Approximate values from a learned model for known or invented materials

We ran ML-r2SCAN meta-GGA on the (112) facet of tetragonal Hg2 O4 Si1 (space group I-42d) and found that its surface energy γ is 0.6 J/m2.